Task: estimate the ML-r2SCAN meta-GGA result for a (001)-oriented BaNa3Li3P17 surface [P212121, No. 19].
Answer: surface energy 0.3 J/m²